ML-r2SCAN meta-GGA gives the (11-1) surface of PbB2Se4 (space group P21/c) a surface energy per unit area of 0.16 J/m2.
ML-HSE06 hybrid DFT gives a native O interstitial in Ca2MgO3 (space group Cmc21, orthorhombic) (remark: further charges may be stable) an acceptor level (-1/0) above E_v of 2.58 eV.
ML-r2SCAN meta-GGA predicts that HfTiPd2Zn2In2 (space group P-4m2, tetragonal) has a modulus of elasticity in shear of 36.6 GPa.
ML-r²SCAN+rVV10 gives Al(111) on Sr-ended SrZrO3(101) (orthorhombic perovskite structure) (remark: this method failed a lab check) an interface separation energy of 1.08 J/m2.
ML-HSE06 hybrid DFT predicts that a Ni dopant on a H site in C6H11NO3 (space group P21, monoclinic) (remark: further charges may be stable) has a donor level (0/+1) above E_v of 1.70 eV.
ML-r²SCAN+rVV10 with HSE06 band edges predicts that a Rh(111) coating on PbF2(110) has an n-type SBH of 2.71 eV.
ML-r2SCAN meta-GGA predicts that LaCrO4(OH) (space group P21/c, monoclinic) has a hole effective mass of 4.9 m_0.
ML-r²SCAN+rVV10 gives amorphous Si68Ca26Al6 oxide (remark: a learned potential made the glass) a volumetric mass density of 2.56 g/cm^3.